A fitted model's guesses for materials that may not exist (not first-principles results).

ML-r²SCAN+rVV10 run on Zn5Te3Se2 [Pnna] finished: bulk modulus B = 54 GPa
ML-r²SCAN+rVV10 run on interface between Cr(110) and NiSi(210) (MnP structure) (remark: this method failed a lab check) finished: interfacial work of separation = 3.76 J/m2
ML-r2SCAN run on rhombohedral Ba3Ti4Bi4SbO2F4 [R3m, rhombohedral], neutral titanium vacancy, Ti-rich regime finished: formation enthalpy = 1.78 eV
ML-r2SCAN run on MgB2 on ZnSe(001) finished: energy per unit interface area = 0.20 J/m2